Surrogate-model predictions

formula; theory; remark; work of separation [J/m²]
TiO(20-1) grown on AlB2-type YSi2(10-10); ML-estimated r2SCAN+rVV10; -; 2.49
Fm-3m Au(111) on Pm-3m TmAu(100); ML-estimated r2SCAN+rVV10; -; 3.26
YbIn(110) grown on RuO2(110); ML-estimated r2SCAN+rVV10; -; 3.26
TiAlN2(110) [rock salt (100)] grown on rhombohedral GeTe(11-20); ML-estimated r2SCAN+rVV10; this method failed a lab check: work of separation; 0.85